K2VCl6 (C2/m) | ML-r²SCAN+U+rVV10 | hole mass: 3.5 m_e